Estimates for ideal, clean interfaces

* hexagonal molybdenum disulfide (0001)/hexagonal aluminum nitride (0001)A interface: surrogate r2SCAN+rVV10 work of separation W_sep 0.71 J/m2
* orthorhombic ruthenium diantimonide (110)/orthorhombic Ba3P4(100) interface: surrogate r2SCAN+rVV10 work of separation W_sep 1.52 J/m2
* hexagonal Ta2AlC(0001)/tetragonal copper indium sulfide (101) interface: surrogate r2SCAN+rVV10 (remark: this method failed a lab check: work of separation) work of separation W_sep 3.36 J/m2
* C11b TaNi2(001)/tetragonal germanium dioxide (100) interface: surrogate r2SCAN+rVV10 (remark: this method failed a lab check: work of separation) work of separation W_sep 1.62 J/m2
* P4132 Ta3Al2C(110) on Fm-3m HfO2(110): surrogate r2SCAN+rVV10 (remark: this method failed a lab check: work of separation) work of separation W_sep 2.42 J/m2
* F-43m AlSb(110) on Pnma GeSe(100): surrogate r2SCAN+rVV10 work of separation W_sep 0.42 J/m2
* R-3m RbHoS2(0001) on Pnnm Bi2O2S(021): surrogate r2SCAN+rVV10 work of separation W_sep 0.48 J/m2
* cubic Ni3Ge(100)/orthorhombic hafnium monosilicide (110) interface: surrogate r2SCAN+rVV10 work of separation W_sep 4.55 J/m2
* cubic TiW(100) [bcc (100)]/full-Heusler Co2FeAl(100) interface: surrogate r2SCAN+rVV10 work of separation W_sep 4.66 J/m2
* cadmium(0001) bonded to ε-TaN-type tantalum nitride (10−11): surrogate r2SCAN+rVV10 (remark: this method has passed no lab check, and failed one on pairs that react) work of separation W_sep 1.6 J/m2
* hexagonal molybdenum phosphide (10-10)/cubic MgAu(111) interface: surrogate r2SCAN+rVV10 work of separation W_sep 1.84 J/m2
* Pm-3m HoTl(110) on Pnma Pt3Ge2(100): surrogate r2SCAN+rVV10 work of separation W_sep 3.31 J/m2